## cubic perovskite barium hafnium sulfide(111) surface
ML-DFT (r2SCAN) results
ionisation energy: 5.45 eV

## amorphous Na72P28 (mass density 2.540 g cm⁻³)
ML-DFT (r2SCAN) results
remark: a learned potential made the glass
static dielectric constant: 14.8

## TiPt3/4H-SiC(000-1)
ML-r2SCAN with HSE06 band edges results
remark: this method failed a lab check
n-SBH: 1.11 eV

## NbH2/6H-SiC(0001)
ML-r2SCAN with HSE06 band edges results
remark: this method failed a lab check
n-SBH: 0.39 eV